Estimates for ideal, clean interfaces

hexagonal YGa2(0001)/α-Co2Si(001) by estimated r2SCAN+rVV10 → W_sep 3.6 J m-2
orthorhombic perovskite YScO3(100)/bixbyite Gd2O3(110) by estimated r2SCAN+rVV10 → W_sep 1.9 J m-2
MgCu2-type HfMo2(100)/trigonal CaMg2As2(0001) by estimated r2SCAN+rVV10 (remark: this method failed a lab check: work of separation) → W_sep 2.4 J m-2
face-centered cubic Al(100)/cubic Si(100) by estimated r2SCAN+rVV10 (remark: this method failed a lab check: work of separation) → W_sep 2.6 J m-2